As2TeSe6 (space group R3) was studied in ML-r²SCAN+rVV10 shifted to the HSE06 gap, where its n (E ∥ c, λ = 589 nm) equals 4.4.

Within ML-HSE06 + spin-orbit coupling, the interface of GaAs0.375P0.625 with In0.125Al0.375Ga0.5As grown on GaP(001) is found to have an estimated band gap Eg of In0.125Al0.375Ga0.5As of 1.4 eV.

Ac3InS6 (space group Cmc21, no. 36) was studied in ML-r²SCAN+rVV10 and r²SCAN, where its total integrated IR intensity equals 3962 km/mol.

Within ML-r2SCAN, Fe6In2N (space group Fm-3m, no. 225) is found to have an interband part of Im ε(ω) at a photon energy of 3 eV of 13.

Within ML-r2SCAN, Ti5Mn4 (space group P-3m1) is found to have a degree of transport spin polarisation of -4 %.

Cs2HfTcO4 (space group I-4) was studied in ML-r²SCAN shifted to the HSE06 gap, where its static electronic birefringence equals 0.04.

CaAu2SnGe (space group I4mm, no. 107) was studied in ML-r2SCAN, where its resistivity–mean free path product along the best axis equals 13 ×10⁻¹⁶ Ω m².

CaBr2 (space group R-3m, no. 166) was studied in ML-r²SCAN+rVV10, where its maximum ωLO(Γ) equals 265 1/cm.

Within ML-r2SCAN, C20H18O (space group P63/mmc, no. 194) is found to have an estimated smallest direct gap of 2.8 eV.

Li3Ca2PN4 (space group P21) (at 300 K) was studied in ML-r2SCAN, where its frequency at 50% cumulative lattice thermal conductivity equals 82 1/cm.

Within ML-r²SCAN+rVV10 with HSE06 band edges, the SnF4(001)/YTaO4(001) interface is found to have a CBO (SnF4 − YTaO4) of -3.4 eV.

Ba2RhIrGa4 (space group Amm2, no. 38) was studied in ML-r2SCAN, where its longitudinal wave velocity equals 3.6 km s⁻¹.

Sr2Mg14ZnSn2Bi4 (space group Cm) was studied in ML-r²SCAN+rVV10, where its estimated electronic band gap Eg with SOC included equals 0.0 eV.

Hf(SeO4)2 (space group Pnma, no. 62) was studied in ML-r²SCAN + spin-orbit coupling, where its energy separation of the spin-split valence bands equals 0.0 meV.

CoPd2Au (space group R-3m, no. 166) was studied in ML-r2SCAN, where its interband part of Im ε(ω) at a photon energy of 2 eV equals 18.

Within ML-r2SCAN, YSc2H3O6 (space group R-3m, no. 166) is found to have a h⁺ polaron binding energy of 328 meV.

ZnGa2S4(100) contacted by BaMoO3(100) was studied in ML-r²SCAN+rVV10 with HSE06 band edges (remark: this method failed a lab check), where its p-type barrier height equals 2.7 eV.

La2Al6NiPt3 (space group C2/m, no. 12) was studied in ML-r2SCAN, where its interband part of Im ε(ω) at a photon energy of 1.5 eV equals 18.

Within ML-r2SCAN, Sc5ZnSn4 (space group P4/mmm, no. 123) is found to have a lowest plasmon energy of 14 eV.

Sc3PtO7 (space group Cmcm, no. 63) was studied in ML-r2SCAN, where its specific isochoric heat capacity cv at T = 298 K equals 0.47 J/(g K).

Within ML-r2SCAN, K3Y(AlO3)2 (space group P21/c, no. 14) is found to have a universal anisotropy index (5G_V/GR + KV/KR − 6) of 0.4.

Pt8Zn (space group I4/mmm) was studied in ML-r2SCAN, where its Q_LSP (−ε′/ε″) at 633 nm equals 0.8.

Within ML-PBEsol, Ca2Hf2Zr4P2F23 (space group R-3) is found to have a volumetric mass density of 4.4 g/cm^3.

ScSi4PoOs2Cl (space group P-3m1, no. 164) was studied in ML-r2SCAN, where its estimated smallest direct gap equals 0.8 eV.